# A fitted model's guesses for possibly hypothetical materials (not calculations)

When Si21H15FO2S [P2_1] is calculated with ML-r2SCAN+rVV10 shifted to the HSE06 gap, the Abbe number is 8.3.